ML-r2SCAN+rVV10 predicts that RbYTe2 (R-3m) (remark: without LO-TO splitting) has a top optical phonon of 171 cm-1.

ML-r2SCAN+U gives NdCu2SbO6 (R3) (remark: without LO-TO splitting) a top optical phonon of 677 cm-1.

ML-r2SCAN+rVV10 predicts that BaSr3Te4 (Pm-3m) (remark: without LO-TO splitting) has a top optical phonon of 132 cm-1.

ML-PBEsol+U predicts that CuNbO3 (P21/c) (remark: without LO-TO splitting) has a top optical phonon of 807 cm-1.

ML-r2SCAN+rVV10 predicts that Mg3Sc3Al2InS12 (P2/c) (remark: without LO-TO splitting) has a top optical phonon of 464 cm-1.

ML-r2SCAN+U gives CaNi3Co4O12 (Im-3) (remark: without LO-TO splitting) a top optical phonon of 659 cm-1.

ML-r2SCAN+U predicts that Ni2O(SO4) (I41/amd) (remark: without LO-TO splitting) has a top optical phonon of 1196 cm-1.

ML-DFT (r2SCAN) predicts that Ca4PdPt2 (Cm) (remark: without LO-TO splitting) has a top optical phonon of 209 cm-1.